trirutile MgTa₂O₆ was studied in ML-r2SCAN meta-GGA (remark: without LO-TO splitting), where its highest-frequency Γ mode without LO–TO splitting equals 883 cm⁻¹.

Within ML-r2SCAN meta-GGA, the (001) face of triclinic SrCO₃ (P1̄, triclinic) (from the bulk band edges) is found to have an ionization energy of 5.96 eV.

The neutral V_Hg defect in monoclinic K₂Sn₂HgO₆ (C2, monoclinic) (Hg-rich) was studied in ML-r2SCAN meta-GGA, where its energy of formation equals 3.57 eV.

Within ML-r2SCAN meta-GGA, hexagonal Th₇Au₃ (P6₃mc, hexagonal) is found to have a compression modulus of 73 GPa.

The (0001) face of rhombohedral ScMnNb₂Fe₆Ge₇ (R3̄m, rhombohedral) was studied in ML-RPBE, where its DFT-RPBE OH adsorption energy equals -0.67 eV.

the Pd (111)/monolayer HfSe₂ contact was studied in ML-r²SCAN+rVV10, where its unrelaxed W_sep equals 1.23 J/m².

GaN (0001) covered by Hf₂Ni was studied in ML-r2SCAN meta-GGA, where its interface energy per unit area equals -2.18 J/m².

The (112̄1) face of hexagonal CrRhAs (P6̄2m, hexagonal) was studied in ML-r2SCAN meta-GGA, where its r²SCAN ΔE_ads(S) equals -1.97 eV.

Within ML-r2SCAN meta-GGA, the (011̄2) face of rhombohedral ScTlO₃ (R3̄, rhombohedral) is found to have an ionization energy of 5.90 eV.

Within ML-r²SCAN+rVV10, orthorhombic KCeThTe₆ (Amm2, orthorhombic) is found to have a Drude plasma frequency of 3.52 eV.

Within ML-r2SCAN meta-GGA, La6In2SiS14 (P3) is found to have a compression modulus of 62 GPa.

The V_Cd defect in orthorhombic Ag₂CdSiSe₃S (Cmce, orthorhombic) was studied in ML-r²SCAN+rVV10 with HSE06 band edges (remark: further charges may be stable), where its acceptor ionization energy (0/-) equals 0.16 eV.

amorphous Ti₀.₇₄Nb₀.₂₆O₂.₁₃ was studied in ML-r²SCAN+rVV10 (remark: a learned potential made the glass), where its Young's modulus equals 108 GPa.

orthorhombic LaInO₃ (001) with a rhombohedral Ga₇Te₁₀ (011̄2) overlayer was studied in ML-r²SCAN+rVV10 (remark: this method failed a lab check), where its W_sep equals 0.84 J/m².

largely disordered WZr deposited on a-HfSiO₄ was studied in ML-r2SCAN meta-GGA (remark: a learned potential made the glass; this method failed a lab check), where its eWF equals 3.92 eV.

the Sb (0001)/monolayer α-In₂Se₃ (octahedral In down) contact was studied in ML-r²SCAN+rVV10 with HSE06 band edges (remark: this method failed a lab check), where its Schottky barrier to the conduction band equals -0.39 eV.

orthorhombic CaCN₂ (Pnnm, orthorhombic) was studied in ML-r2SCAN meta-GGA, where its high-frequency dielectric constant equals 3.19.

CaVSb2O7 (P42nm) was studied in ML-r2SCAN meta-GGA, where its static relative permittivity equals 14.4.

Within ML-r²SCAN+rVV10, W (110) on a ScB₂ (101̄1) substrate (remark: this method failed a lab check) is found to have a W_sep of 4.17 J/m².

Within ML-r2SCAN meta-GGA, amorphous As₃₄Ga₃₀S₉Te₂₇ (remark: a learned potential made the glass) is found to have a static dielectric constant of 16.2.

the junction between Al₀.₄₃₇₅Ga₀.₅₆₂₅As₀.₇₅P₀.₂₅ and ZnₓMg₁₋ₓS (x = 0.375) (substrate: GaAs₀.₄₃₇₅P₀.₅₆₂₅(001)) was studied in ML-HSE06 + spin-orbit coupling (remark: this method failed a lab check), where its CBO (second layer − the first layer) equals 0.04 eV.

a film of trigonal SrZn₂As₂ (101̄1) on hexagonal AlN (101̄0) was studied in ML-r²SCAN+rVV10 with HSE06 band edges, where its VBO (film − the substrate) equals 2.65 eV.

Within ML-r2SCAN meta-GGA, cubic Rb₂LiIrF₆ (Fm3̄m, cubic) is found to have an electron effective mass m* of 2.8 m_0.

The (010) face of orthorhombic LiRu₇N (Cmc2₁, orthorhombic) was studied in ML-RPBE, where its RPBE adsorption energy of O equals 0.10 eV.